K3Mg2GaFeH12 (P222), at 300 K | ML-r2SCAN meta-GGA | frequency at 50% cumulative lattice thermal conductivity: 53 cm^-1
Al2 Ge1 Te1 (I$\bar{4}$2d), Sc$_{\mathrm{Al}}$ | ML-r2SCAN, against HSE06's band edges | deepest defect level measured from the nearest band edge: 0.41 eV
As2 Ca1 O8 Sn1 (P$\bar{3}$m1) | ML-r2SCAN meta-GGA | vibrational free energy at 600 K: -41 meV atom⁻¹
Cu2 La3 P4 Zn2 (P$\bar{3}$m1) | ML-r2SCAN meta-GGA | universal anisotropy index A^U: 0.3